formula, symmetry, system, method, remark, result
Ac₂CdS₄, Pnma, -, ML-r2SCAN, -, electron Frohlich coupling 1.6
NiAs-type RhTe(10-10)/NaCl-type TmN(100) contact, -, -, ML-r2SCAN+rVV10 with HSE06 band edges, this method failed a lab check; 4f levels left out, hole barrier 0.4 eV
Cs₃LaSb₂Te₆, C2/m, -, ML-r2SCAN and r2SCAN+rVV10, -, refractive index 3.0
CuLa₃Te₂Zr₃, P-62m, -, ML-r2SCAN, -, resistivity times mean free path along best axis 16 ×10⁻¹⁶ Ω m²
HfO₄Ti, I4₁md, -, ML-r2SCAN, -, hole polaron binding 266 meV
Rh2PdPt9, P4/mmm, -, ML-r2SCAN, -, reflectance (650 nm) 78 %
Ag₃F₁₀LiO₂Zn₅, Cmc2₁, -, ML-r2SCAN, -, largest harvesting figure 1.8 GPa
KLiMnSe₂, R3, absolute temperature 300 K, ML-r2SCAN, -, lattice thermal conductivity in 100 nm grains 1.3 W/(m K)
cubic Xe(100) grown on tetragonal Sr₂TiO₄(001), -, -, ML-r2SCAN+rVV10 with HSE06 band edges, -, conduction offset (film less substrate) 0.2 eV
C₂O₁₁Sn₆Sr₂, C2/m, -, ML-HSE06, -, estimated band gap with spin-orbit coupling 2.3 eV
YZrSb2, R-3m, -, ML-r2SCAN+rVV10, -, mean sound speed 2.9 km/s
Cu₃Mg₃Pd₆Si₄Y₆, Pmmm, -, ML-r2SCAN, -, hydrostatic bulk modulus 100 GPa
BaCa₂Ga₂Ge₂, Immm, -, ML-r2SCAN, -, resistivity times mean free path along worst axis 261 ×10⁻¹⁶ Ω m²
RuSb₂Ti₆, P-62m, -, ML-r2SCAN, -, permittivity at 633 nm (ε1) 0
As₄Fe₆Y, P-6m2, -, ML-r2SCAN, -, reflectance (dip in reflectance) 43 %
FeHf₂PdPo₈, C2, -, ML-r2SCAN+rVV10, -, absorption of a small sphere in water (400 to 700 nm) 14 μm²/μm³
HgLa15, P-6m2, -, ML-r2SCAN, -, Debye temperature 146 K
Mo3AuZn6, P-31m, -, ML-r2SCAN, -, lowest plasma frequency 2.8 eV
Al₃GaN₄, Pm, O substitutional on N, ML-r2SCAN with HSE06 band edges, further charges may be stable, transition level below conduction band (+1/0) 0.3 eV
CdCsNaTe₂, I-4m2, -, ML-DD-r2SCANH with spin-orbit coupling, -, excess of the least direct gap over the band gap by DD-r2SCANH 0.00 eV
AlInSe₄Zn, I-4, -, ML-r2SCAN+rVV10, -, zero point energy 31 meV/atom
a-(HfO₂)₀.₆₇₄(SiO₂)₀.₂₃₉(La₂O₃)₀.₀₈₇, -, -, ML-r2SCAN with HSE06's shift, a learned potential made the glass; this method failed a lab check, refractive index at 633 nm 1.95
"interface of In₀.₆₈₇₅Ga₀.₃₁₂₅As with AlAs₀.₇₅P₀.₂₅, (001) orientation, at the in-plane lattice constant of InP", -, -, ML-HSE06 + spin-orbit coupling, -, estimated first layer's gap 0.48 eV
AlCuP₄Sn₂, I-42m, "interstitial H, at the defect's most favorable μ limit", ML-r2SCAN+rVV10 with HSE06 band edges, further charges may be stable, formation energy with Fermi level at valence band top (charge -1) 2.8 eV